Values estimated by a neural network for known or invented materials (not first-principles results)

- Y2SiB3 (Fmmm): ML-r2SCAN elastic shear modulus 140 GPa
- Ba2 Ga1 O2 Pt1 (P3m1, No. 156): ML-r2SCAN compression modulus 75 GPa
- Ge₃₀Ga₉Si₈Se₅₃ glass: an ML model of a learned potential density ρ 4.40 g cm⁻³
- Ag2 O9 Se2 V1 (I4cm, No. 108): ML-HSE06 ε∞ 3.46
- O1 Pb1 (Pbcm, No. 57), native lead interstitial (Pbᵢ): ML-r2SCAN+rVV10 with HSE06 band edges (remark: further charges may be stable) E(+1/0) - E_VBM 2.23 eV
- Al31 Mn1 O48 (P1, No. 1): ML-r2SCAN me* 22.2 m_e
- 1L MoSSe (Se side down) supported on VN(100): ML-r2SCAN+rVV10 work per unit area to rigidly separate the interface 0.57 J/m2
- O8 Pd3 Sr2 (R3̄m, No. 166): ML-r2SCAN static εr 10.5
- Bi2 In3 Te20 V5 (P3̄m1, No. 164): ML-r2SCAN+D4 elastic shear modulus 11.5 GPa
- HoCoP (P63/mmc): ML-r2SCAN intraband plasma frequency 3.82 eV
- Ag1 Mo1 O2 (R3̄m, No. 166): ML-r2SCAN+U elastic shear modulus 33.9 GPa
- In0.125Ga0.875As0.6875P0.3125/In0.0625Al0.9375As0.125P0.875 on GaAs(001): ML-HSE06 with spin–orbit coupling (remark: this method failed a lab check) electron barrier from In₀.₁₂₅Ga₀.₈₇₅As₀.₆₈₇₅P₀.₃₁₂₅ into In₀.₀₆₂₅Al₀.₉₃₇₅As₀.₁₂₅P₀.₈₇₅ -0.24 eV
- Ba4TiO6 (R-3c): ML-r2SCAN and r2SCAN+rVV10 static εr 30.3
- Cu6 Sr1 Zn6 (Immm, No. 71): ML-r2SCAN elastic shear modulus 39.0 GPa
- Ag1 Al1 Mg2 Te4 (I4̄2m, No. 121), antimony on the tellurium site (SbTe), in the growth limit that most favours this defect: ML-r2SCAN+rVV10 with HSE06 band edges (remark: further charges may be stable) formation energy ΔEf with the Fermi level at the center of the bandgap 1.21 eV
- CsBi3 (Pm-3m), (110) surface: ML-r2SCAN+rVV10 electron work function 3.15 eV
- Be1 Ca1 H1 P1 (P3m1, No. 156): ML-HSE06 estimated electronic band gap 2.18 eV
- Y3Hf2ThTl3N4 (P-6m2): ML-r2SCAN compression modulus 115 GPa
- 60Lu₂O₃–40TiO₂ glass (mol%): ML-r2SCAN (remark: a learned potential made the glass) total dielectric constant (electronic + ionic) 17.6
- glassy Ir₆₈P₃₂: ML-r2SCAN (remark: a learned potential made the glass; the modulus is about 15% above a fully relaxed glass's) E-modulus 155 GPa
- Rh3 Ta1 (I4/mmm, No. 139), rhodium–tantalum anti-site defect pair, charge: 0: ML-r2SCAN swap energy ΔE_swap for two nearby atoms 2.51 eV
- Cd4 Te5 Zn1 (R3m, No. 160), lithium on the zinc site (LiZn), in the growth limit that most favours this defect: ML-r2SCAN+rVV10 with HSE06 band edges (remark: further charges may be stable) formation energy ΔEf with the Fermi level at the center of the bandgap -0.05 eV
- GdSnSbO6 (P-31c), Sn on Gd's site, in the growth that favours it most: ML-r2SCAN with HSE06 band edges (remark: further charges may be stable) formation energy ΔEf with the Fermi level at the center of the bandgap 0.75 eV
- Al6 Cu6 In1 (Immm, No. 71): ML-r2SCAN intraband plasma frequency 5.82 eV